{"compound": "CaIn2P2", "space_group": "P6_3/mmc", "system": "Si_P center", "method": "ML-HSE06 hybrid DFT", "remark": "further charges may be stable", "transition level above valence band (0/-1) [eV]": 0.01}
{"compound": "Ta2WMo2O14", "space_group": "C2/m", "method": "ML-HSE06 hybrid DFT", "predicted band gap [eV]": 3.18}
{"compound": "Gd3CuSiS7", "space_group": "P63", "system": "N on S's site", "method": "ML-r²SCAN+rVV10 with HSE06 band edges", "remark": "further charges may be stable", "transition level above valence band (0/-1) [eV]": 0.61}
{"compound": "potassium metaantimonate/lead metastannate interface (substrate: GdScO3(001))", "method": "an ML model of a dielectric-dependent hybrid + spin-orbit coupling", "remark": "this method failed a lab check", "hole barrier from the first layer into the second [eV]": -0.89}
{"compound": "CaCo2Rh3", "space_group": "P4/mmm", "method": "ML-r2SCAN meta-GGA", "bulk modulus [GPa]": 140}
{"compound": "BaPdAl(110)", "space_group": "P2_13", "method": "ML-RPBE", "adsorption energy of H by RPBE [eV]": -0.37}
{"compound": "Mn3NiP4(001)", "space_group": "Pm", "method": "ML-r2SCAN meta-GGA", "surface energy [J/m2]": 1.32}
{"compound": "amorphous FeCoSiB (atomic ratio Fe:Co:Si:B = 72:13:4:11)", "method": "ML-r2SCAN meta-GGA", "remark": "a learned potential made the glass", "formation energy [eV/atom]": 0.03}
{"compound": "Rh2In3", "space_group": "Immm", "system": "indium interstitial migration, path: the easiest", "method": "ML-r²SCAN on a learned potential's paths", "migration barrier [eV]": 0.41}
{"compound": "Zn8Sn5Ge3O13", "space_group": "Fmm2", "method": "ML-HSE06+D3", "predicted band gap [eV]": 1.65}
{"compound": "LuSbO4", "space_group": "P2/c", "method": "ML-G0W0 with spin-orbit coupling", "predicted band gap [eV]": 4.88}
{"compound": "In0.125Ga0.875As0.5Sb0.5/In0.75Al0.1875Ga0.0625As interface (substrate: GaAs(001))", "method": "ML-HSE06 + spin-orbit coupling", "remark": "this method failed a lab check", "hole barrier from the first layer into the second [eV]": 0.54}
{"compound": "C2H2O4", "space_group": "Pbca", "method": "ML-r2SCAN meta-GGA", "electronic permittivity": 2.58}
{"compound": "CoRhSi", "space_group": "Pnma", "method": "ML-r2SCAN meta-GGA", "bulk modulus [GPa]": 222}
{"compound": "Cd2(SO4)(OH)2(001)", "space_group": "C2/c", "system": "from the bulk band edges", "method": "ML-HSE06 hybrid DFT", "ionization energy [eV]": 8.15}
{"compound": "Nb4SnB(211)", "space_group": "P4/mcc", "method": "ML-r2SCAN meta-GGA", "work function [eV]": 4.14}